Approximate values from a learned model for known or invented materials (not calculations):

Compound; Symmetry; Theory; max. longitudinal piezo coefficient d [pC/N]
Ag2 B2 S1 Te3; C2, No. 5; ML-r2SCAN+rVV10 and r2SCAN; 10
Ga2 Hf6 Mg1 O46 Th14 Ti1; P1, No. 1; ML-DFT (r2SCAN); 7